Machine-learning estimates, not calculations

Compound  Space group  System  Theory  Remark  Result
w-AlN  -  complex of La incorporated on the Al sublattice and the N self-interstitial (La$_\text{Al}$–N$_\text{i}$)  ML-estimated HSE06  -  binding energy (positive if they attract) (La_Al(0) + N_i(+1) → La_Al–N_i(+1)) 0.23 eV
zinc-blende InP  F-43m  La on In's site next to P on In's site  ML-HSE06  -  binding energy (positive if they attract) (La_In(0) + P_In(+1) → La_In–P_In(+1)) 0.29 eV
diamond cubic Si  Fd-3m  Cu on Si's site next to Pt on Si's site  ML-HSE06  -  binding energy (positive if they attract) (Cu_Si(-1) + Pt_Si(0) → Cu_Si–Pt_Si(-1)) 1.71 eV
SiC  P63mc  Co migration by the vacancy mechanism, 4H, on Si's site, paired with a vacancy of Si, charge 0  ML-r2SCAN  -  migration barrier 4.06 eV
zinc-blende GaAs  F-43m  Mg on Ga's site next to Mg on Ga's site  surrogate HSE06  -  binding energy (positive if they attract) (Mg_Ga(-1) + Mg_Ga(-1) + h⁺ → Mg_Ga–Mg_Ga(-1)) -0.05 eV
rhombohedral AlLaO$_3$  #167  complex of an Al-site vacancy and Co at an interstitial site (V$_\text{Al}$–Co$_\text{i}$)  estimated HSE06  -  binding energy (positive if they attract) (Fermi level at mid-gap) 2.57 eV
ZrHfO$_4$  #7  complex of Ge incorporated on the Zr sublattice and Ti incorporated on the Hf sublattice (GeZr–TiHf), ordered alloy structure  estimated HSE06  shallow levels aren't counted  transition level above valence band (+1/0) 0.7 eV
anatase TiO$_2$  -  complex of Mn incorporated on the Ti sublattice and K at an interstitial site (Mn$_\text{Ti}$–K$_\text{i}$)  ML-estimated HSE06  shallow levels aren't counted  transition level above valence band (+1/0) 2.18 eV
diamond (C)  -  complex of H at an interstitial site and Mn at an interstitial site (H$_\text{i}$–Mn$_\text{i}$)  ML-HSE06  -  binding energy (positive if they attract) (H_i(0) + Mn_i(+1) → H_i–Mn_i(+1)) 2.88 eV
polar orthorhombic HfO$_2$  -  Y–vacancy pair moving on the Hf sublattice, q=-5  ML-estimated r2SCAN  -  migration barrier 2.86 eV
ZnGaInO$_4$  #10  complex of Ge incorporated on the In sublattice and P incorporated on the O sublattice (GeIn–PO), ordered alloy structure  ML-predicted HSE06  shallow levels aren't counted  transition level above valence band (+6/+4) 0.77 eV
rutile SnO$_2$  #136  complex of Te incorporated on the O sublattice and Te incorporated on the O sublattice (TeO–TeO)  estimated HSE06  -  binding energy (positive if they attract) (Te_O(+2) + Te_O(+2) → Te_O–Te_O(+4)) 0.6 eV
α-GaN  -  complex of Sc incorporated on the Ga sublattice and the N self-interstitial (Sc$_\text{Ga}$–N$_\text{i}$)  estimated HSE06  -  binding energy (positive if they attract) (Sc_Ga(0) + N_i(+1) → Sc_Ga–N_i(+1)) 0.21 eV
zinc-blende CdTe  -  complex of La incorporated on the Cd sublattice and Na incorporated on the Cd sublattice (LaCd–NaCd)  ML-HSE06  -  binding energy (positive if they attract) (La_Cd(+1) + Na_Cd(-1) → La_Cd–Na_Cd(0)) 0.29 eV
fluorite-type CaF$_2$  -  Te–vacancy pair moving on the F sublattice, q=0  ML-estimated HSE06  -  migration barrier 2.3 eV
beta-Si$_3$N$_4$  #176  complex of Al incorporated on the Si sublattice and As incorporated on the Si sublattice (AlSi–AsSi)  ML-HSE06  shallow levels aren't counted  transition level above valence band (-2/-4) 5.72 eV
zinc-blende ZnS  #216  complex of N incorporated on the S sublattice and Cu at an interstitial site (N$_\text{S}$–Cu$_\text{i}$)  surrogate HSE06  shallow levels aren't counted  transition level above valence band (+1/0) 0.84 eV
MgO  #225  complex of Sn incorporated on the Mg sublattice and Li at an interstitial site (Sn$_\text{Mg}$–Li$_\text{i}$)  surrogate HSE06  shallow levels aren't counted  transition level above valence band (+1/0) 5.89 eV
alpha-Al$_2$O$_3$  -  complex of Ga incorporated on the Al sublattice and Te incorporated on the O sublattice (GaAl–TeO)  estimated HSE06  shallow levels aren't counted  transition level above valence band (+3/+2) 0.75 eV
cubic AlAs  -  complex of an As-on-Al antisite and B incorporated on the Al sublattice (AsAl–BAl)  ML-predicted HSE06  -  binding energy (positive if they attract) (As_Al(+2) + B_Al(0) → As_Al–B_Al(+2)) 0.05 eV
wurtzite ZnO  P63mc  Cu on Zn's site next to Ge on Zn's site  estimated HSE06  -  binding energy (positive if they attract) (Fermi level at the conduction band's bottom) 0.62 eV
bixbyite In$_2$O$_3$  -  complex of Al incorporated on the In sublattice and Br incorporated on the O sublattice (AlIn–BrO)  ML-estimated HSE06  -  binding energy (positive if they attract) (Al_In(+1) + Br_O(+3) → Al_In–Br_O(+4)) 0.36 eV
α-quartz SiO2  P3221  Na on Si's site next to interstitial H  ML-HSE06  -  binding energy (positive if they attract) (Fermi level at the valence band's top) 0.75 eV
zinc-blende GaP  F-43m  As on Ga's site next to Ni on Ga's site  ML-estimated HSE06  shallow levels aren't counted  transition level above valence band (0/-1) 1.47 eV
ceria (CeO$_2$)  -  complex of As incorporated on the Ce sublattice and C incorporated on the O sublattice (AsCe–CO)  ML-HSE06  -  binding energy (positive if they attract) (As_Ce(+1) + C_O(+6) → As_Ce–C_O(+7)) 0.67 eV
orthorhombic YF$_3$  -  diffusion of interstitial Pd, q=+1  ML-predicted r2SCAN  -  migration barrier 1.28 eV
α-quartz GeO$_2$  -  diffusion of interstitial C, q=0  ML-r2SCAN  -  migration barrier 2.2 eV
ordered zinc-blende SiGe  -  diffusion of interstitial C, q=+2  ML-estimated r2SCAN  -  migration barrier 0.8 eV
Cu2O  Pn-3m  S on O's site next to interstitial Be  ML-HSE06  shallow levels aren't counted  transition level above valence band (+1/0) 1.39 eV
tungstenite (WS$_2$)  #194  complex of Ca incorporated on the W sublattice and Ni at an interstitial site (Ca$_\text{W}$–Ni$_\text{i}$)  ML-HSE06  shallow levels aren't counted  transition level above valence band (0/-1) 0.4 eV
tetragonal TiSrO$_3$  -  diffusion of interstitial Mo, q=+4  ML-predicted r2SCAN  -  migration barrier 2.48 eV
La2O3  P-3m1  S migration by the interstitial mechanism, hexagonal, charge 0  surrogate HSE06  -  migration barrier 0.94 eV